{"formula": "Ca2PO3H", "sg": "Pnma, #62", "case": "Ca self-interstitial (Ca_i)", "xc": "ML-r2SCAN with HSE06 band edges", "remark": "further charges may be stable", "transition level above valence band (+1/0) [eV]": 3.26}
{"formula": "TiNi8MoPdO13", "sg": "P21, #4", "xc": "ML-DFT (r2SCAN)", "hole mass [m_e]": 4.9}
{"formula": "non-crystalline 86.2TeO2·6.4Nb2O5·7.4WO3", "xc": "ML-r2SCAN+rVV10", "remark": "a learned potential made the glass", "Young's modulus [GPa]": 49.9}
{"formula": "perovskite holmium cobaltite", "xc": "ML-r2SCAN+rVV10", "remark": "4f levels left out", "estimated band gap [eV]": 1.13}
{"formula": "TiO2(112) [I41/amd]/CaMoO4(112) [I41/a]", "xc": "ML-r2SCAN+rVV10 with HSE06 band edges", "valence offset (film less substrate) [eV]": 0.63}
{"formula": "ZrSi2", "sg": "Cmcm", "case": "(010) surface", "xc": "ML-DFT-PBEsol", "work function [eV]": 4.27}
{"formula": "Ti3Nb14Zn3W8", "sg": "I4/m", "xc": "ML-DFT (r2SCAN)", "formation energy [eV per atom]": -0.03}
{"formula": "largely disordered Mo3Ca/a-Al2O3 stack, interfacial oxygen 4.5 nm⁻²", "xc": "ML-DFT (r2SCAN)", "remark": "a learned potential made the glass; this method failed a lab check", "effective work function [eV]": 3.37}
{"formula": "non-crystalline Si0.66Al0.28Sr0.06O1.543N0.171", "xc": "an ML model of a learned potential", "density [g/cm³]": 2.59}
{"formula": "Pt4W3As2Ga3", "sg": "R3, #146", "xc": "ML-r2SCAN+rVV10", "estimated band gap [eV]": 0.00}
{"formula": "PtGe on O-terminated diamond(110)", "xc": "ML-DFT (r2SCAN)", "interface energy [J/m²]": 1.44}
{"formula": "Pd4Pt4BiS(1 0 3) slab", "sg": "I4/mmm, #139", "xc": "an ML model of the study of adsorption in HSE06 (starting from r2SCAN's structures)", "adsorption energy of H by HSE06 [eV]": -0.68}
{"formula": "aluminum sulfide(10-11) slab", "sg": "R-3m, #166", "case": "from the bulk band edges", "xc": "ML-hybrid DFT (HSE06)", "ionization energy [eV]": 7.23}
{"formula": "BaSnS3", "sg": "P1, #1", "xc": "ML-r2SCAN, quasi-harmonic to first order", "mean linear thermal expansion at 300 K by r2SCAN [10⁻⁶/K]": 17.9}
{"formula": "Ge2SiS6(0 1 0) slab", "sg": "Pna21, #33", "xc": "ML-r2SCAN+rVV10", "surface energy [J/m²]": 0.45}
{"formula": "Cu2HgSiTe3Se", "sg": "Cm", "case": "La on Hg's site", "xc": "ML-hybrid DFT (HSE06)", "remark": "further charges may be stable", "transition level above valence band (+1/0) [eV]": 0.72}
{"formula": "bismuth-II", "case": "dilute La dopant", "xc": "ML-r2SCAN+rVV10", "heat of solution from its element [eV]": -1.79}
{"formula": "GaAs1−xSbx (x = 0.5)/In0.25Ga0.75As0.875Sb0.125 interface, (001) orientation, at the in-plane lattice constant of AlAs0.25Sb0.75", "xc": "ML-HSE06 + SOC", "remark": "this method failed a lab check", "electron barrier from the first layer into the second [eV]": -0.33}
{"formula": "amorphous Cu52Hf29Al19 oxide", "xc": "ML-r2SCAN with HSE06's shift", "remark": "a learned potential made the glass; this method failed a lab check", "estimated Tauc gap [eV]": 3.93}
{"formula": "Y4Ag4TeSe3S4", "sg": "Pmn21, #31", "case": "neutral vacancy on the S sublattice (V_S), S-rich", "xc": "ML-r2SCAN+rVV10", "formation energy [eV]": 3.53}
{"formula": "amorphous Hf55Zr21La19Si5 oxide", "xc": "ML-r2SCAN with HSE06's shift", "remark": "a learned potential made the glass; this method failed a lab check", "estimated Tauc gap [eV]": 5.40}
{"formula": "monolayer MoSi2N4 on Pb(100)", "xc": "ML-r2SCAN+rVV10", "unrelaxed work of separation [J/m²]": 0.28}
{"formula": "AlTiCl6", "sg": "P-31m", "xc": "ML-r2SCAN+U+rVV10", "shear modulus [GPa]": 10.7}
{"formula": "molybdenum disilicide(2 1 0) slab", "sg": "Fm-3m, #225", "xc": "ML-BEEF-vdW, on RPBE's structures", "adsorption energy of O by BEEF-vdW [eV]": -0.82}
{"formula": "Na2ThF6", "sg": "Pmmn, #59", "xc": "ML-DFT (r2SCAN)", "formation energy [eV per atom]": -3.78}
{"formula": "bilayer NbRhS4", "xc": "ML-r2SCAN+rVV10", "remark": "this method failed a lab check", "work of separation [J/m²]": 0.343}
{"formula": "non-crystalline H (2.484 g/cc)", "xc": "ML-r2SCAN+rVV10", "remark": "a learned potential made the glass", "formation energy [eV/atom]": -0.43}
{"formula": "YMnSb(1 0 3) slab", "sg": "I4/mmm, #139", "xc": "ML-DFT (r2SCAN)", "work function [eV]": 3.63}
{"formula": "Sc2O3(110)/Ce(001) interface", "xc": "ML-r2SCAN+rVV10", "remark": "this method failed a lab check", "work of separation [J/m²]": 1.53}
{"formula": "amorphous O89Si11 at 3.299 g/cm³", "xc": "ML-r2SCAN+rVV10", "remark": "a learned potential made the glass", "Young's modulus [GPa]": 324}
{"formula": "NaAgPtF6", "sg": "P-31c", "xc": "ML-DFT (r2SCAN)", "hole mass [m_e]": 6.0}
{"formula": "Y2GaB2As3Pd4Ru", "sg": "P-4m2, #115", "xc": "ML-DFT (r2SCAN)", "estimated band gap [eV]": 0.00}